Machine-learning estimates, not calculations

* wurtzite gallium nitride, Ca–Cl defect pair (Ca(Ga)–Cl(i)): estimated HSE pairing energy (neutral defects, positive means attraction) 2.92 eV